Crystal, Space group, Method, Remark, Result
GdTe3 (gadolinium tritelluride), Cmcm, ML-GGA-PBEsol, -, shear modulus 22.9 GPa
Rh (001) bonded to SrF2 (110), -, ML-r2SCAN+rVV10, this method failed a lab check, work of separation 0.64 J/m²